Output of a DFT surrogate for materials that may not exist (not first-principles results).

ML-DFT (r2SCAN) run on Ba1 La1 Ni1 Pd1 in Amm2 finished: colour CIELAB (L*) = 76
ML-DFT (r2SCAN) run on Al3 F2 Y2 in Cmcm finished: colour CIELAB (L*) = 77
ML-DFT (r2SCAN) run on As1 Cu4 P2 Zr1 in P4/nmm finished: colour CIELAB (L*) = 77
ML-DFT (r2SCAN) run on Ba9Sr3Ga8Pt27Au9 in P-1 finished: colour CIELAB (L*) = 78
ML-DFT (r2SCAN) run on Ir11 Mg4 Ru6 Zn5 in Pmn2₁ finished: colour CIELAB (L*) = 84
ML-DFT (r2SCAN) run on La2 Pd2 Sc1 in P4/mbm finished: colour CIELAB (L*) = 76
ML-DFT (r2SCAN) run on Ag1 Bi1 Cu2 Se4 in I4̄2m finished: colour CIELAB (L*) = 60
ML-r2SCAN+rVV10 run on Ag5 I9 La2 Na1 Ni2 in Ima2 finished: colour CIELAB (L*) = 55
ML-DFT (r2SCAN) run on Al1 Np1 S1 in P4/nmm finished: colour CIELAB (L*) = 73
ML-r2SCAN+rVV10 run on Bi1 Fe1 La2 in Cmcm finished: colour CIELAB (L*) = 73
ML-DFT (r2SCAN) run on B1 V1 in I4₁/amd finished: colour CIELAB (L*) = 77
ML-DFT (r2SCAN) run on Hf3 Pd4 in R3̄ finished: colour CIELAB (L*) = 73
ML-DFT (r2SCAN) run on Li2 Sc1 Zn4 in I4/mmm finished: colour CIELAB (L*) = 79
ML-DFT (r2SCAN) run on Mn1 Ru5 Sc7 in Cmcm finished: colour CIELAB (L*) = 74
ML-DFT (r2SCAN) run on Ga1 La1 Li2 Y2 in P4/mmm finished: colour CIELAB (L*) = 81
ML-DFT (r2SCAN) run on Ag2 Sc2 Zn15 in R3̄m finished: colour CIELAB (L*) = 78